Estimates for ideal, clean interfaces

Ag2ZnSiS4 (010) (Pc) deposited on Bi2O2Te (101) (I4/mmm) | surrogate r2SCAN+rVV10 | work of separation W_sep 0.6 J m-2
BaO (100) (Fm-3m) deposited on Bi2GeTe4 (0001) (R-3m) | surrogate r2SCAN+rVV10 | work of separation W_sep 0.4 J m-2
KBr (110) (Fm-3m) deposited on Sr3BiN (110) (Pm-3m) | surrogate r2SCAN+rVV10 | work of separation W_sep 0.4 J m-2
YNi2 (110) (Fd-3m) deposited on CuBr (110) (F-43m) | surrogate r2SCAN+rVV10 (remark: this method failed a lab check: work of separation) | work of separation W_sep 2.1 J m-2
Ta2Te3 (20-1) (C2/m) deposited on HoRh (100) (Pm-3m) | surrogate r2SCAN+rVV10 | work of separation W_sep 1.7 J m-2
Ni2Ge (001) (Pnma) deposited on Ti3Al (0001) (P63/mmc) | surrogate r2SCAN+rVV10 | work of separation W_sep 4.6 J m-2
P63/mmc Cr2AlC(0001) on P63/mmc BaAgP(10-10) | surrogate r2SCAN+rVV10 (remark: this method failed a lab check: work of separation) | work of separation W_sep 1.5 J m-2
PtGe (101) (Pnma) deposited on GeSb2Te4 (0001) (R-3m) | surrogate r2SCAN+rVV10 (remark: this method failed a lab check: work of separation) | work of separation W_sep 0.9 J m-2
TaN (100) (Fm-3m) deposited on Ba2PCl (10-14) (R-3m) | surrogate r2SCAN+rVV10 (remark: this method failed a lab check: work of separation) | work of separation W_sep 0.9 J m-2
SrS (100) (Fm-3m) deposited on Si3N4 (10-10) (P63/m) | surrogate r2SCAN+rVV10 | work of separation W_sep 1.4 J m-2
Ni3Sn4 (001) (C2/m) deposited on FeCo (110) (Pm-3m) | surrogate r2SCAN+rVV10 | work of separation W_sep 3.1 J m-2
PrMg (100) (Pm-3m) deposited on Ni3S2 (10-11) (R32) | surrogate r2SCAN+rVV10 | work of separation W_sep 3 J m-2
Ti2AlN (0001) (P63/mmc) deposited on CaHBr (001) (P4/nmm) | surrogate r2SCAN+rVV10 (remark: this method failed a lab check: work of separation) | work of separation W_sep 0.4 J m-2
Nb (100) (Im-3m) deposited on CaGeN2 (001) (I-42d) | surrogate r2SCAN+rVV10 (remark: this method failed a lab check: work of separation) | work of separation W_sep 3.3 J m-2
Zr (10-11) (P63/mmc) deposited on LaZn (100) (Pm-3m) | surrogate r2SCAN+rVV10 | work of separation W_sep 2.8 J m-2
Mo2N (100) (I41/amd) deposited on Fe3Al (100) (Fm-3m) | surrogate r2SCAN+rVV10 | work of separation W_sep 5.3 J m-2
ZrC (100) (Fm-3m) deposited on TiC (100) (Fm-3m) | surrogate r2SCAN+rVV10 | work of separation W_sep 2 J m-2
Pt3Ge2 (100) (Pnma) deposited on NiSi2 (111) (Fm-3m) | surrogate r2SCAN+rVV10 | work of separation W_sep 3.3 J m-2
Fm-3m MgO(100) on R-3m KNdS2(10-14) | surrogate r2SCAN+rVV10 | work of separation W_sep 0.5 J m-2
SnO2 (110) (P42/mnm) deposited on Mg2Si (110) (Fm-3m) | surrogate r2SCAN+rVV10 | work of separation W_sep 1.8 J m-2
Cmcm NaAlF4(010) on P63/mmc Na3As(10-10) | surrogate r2SCAN+rVV10 | work of separation W_sep 0.3 J m-2
IrGe4 (10-10) (P3121) deposited on AgCu2PS4 (010) (Pmn21) | surrogate r2SCAN+rVV10 (remark: this method failed a lab check: work of separation) | work of separation W_sep 1 J m-2
VN (100) (Fm-3m) deposited on Cu15Si4 (100) (I-43d) | surrogate r2SCAN+rVV10 | work of separation W_sep 1.9 J m-2
YAg (111) (Pm-3m) deposited on Ba4As2O (101) (I4/mmm) | surrogate r2SCAN+rVV10 (remark: this method failed a lab check: work of separation) | work of separation W_sep 1.3 J m-2
Pm-3m LaB6(111) on P63mc ZnO(11-20) | surrogate r2SCAN+rVV10 (remark: this method failed a lab check: work of separation) | work of separation W_sep 1.5 J m-2
interface between Ru (0001) and MoB2 (10−14) (rhombohedral MoB2 structure) | surrogate r2SCAN+rVV10 (remark: this method has passed no lab check, and failed one on pairs that react) | work of separation W_sep 4.3 J m-2
ZrB12 (100) (Fm-3m) deposited on LuS (100) (Fm-3m) | surrogate r2SCAN+rVV10 | work of separation W_sep 2.6 J m-2
R-3m As(0001) on F-43m CdTe(100) | surrogate r2SCAN+rVV10 (remark: this method failed a lab check: work of separation) | work of separation W_sep 0.3 J m-2
Ni3P (100) (I-4) deposited on Yb (100) (Fm-3m) | surrogate r2SCAN+rVV10 | work of separation W_sep 2.8 J m-2
Ni3Se2 (10-11) (R32) deposited on CuAu3 (111) (Pm-3m) | surrogate r2SCAN+rVV10 | work of separation W_sep 1.3 J m-2
Th (111) (Fm-3m) deposited on Ti (0001) (P63/mmc) | surrogate r2SCAN+rVV10 | work of separation W_sep 3.1 J m-2
Pd (100) (Fm-3m) deposited on Ag2F (10-10) (P-3m1) | surrogate r2SCAN+rVV10 | work of separation W_sep 1.8 J m-2